HfO2–Sn3Re interface, with 4.5 O/nm² at the interface / ML-r2SCAN meta-GGA (remark: a learned potential made the glass) / work of separation W_sep without relaxation 1.9 J/m²
Al2O3–Sb3Hf interface, with 4.5 O/nm² at the interface / ML-r2SCAN meta-GGA (remark: a learned potential made the glass) / work of separation W_sep without relaxation 2.4 J/m²
Al2O3–crystalline Mo3VC4 interface, with 7 O/nm² at the interface / ML-r2SCAN meta-GGA (remark: a learned potential made the glass) / work of separation W_sep without relaxation 1.9 J/m²
largely disordered NiZr on amorphous HfO2 with 2 O/nm² between them / ML-r2SCAN meta-GGA (remark: a learned potential made the glass) / work of separation W_sep without relaxation 3.9 J/m²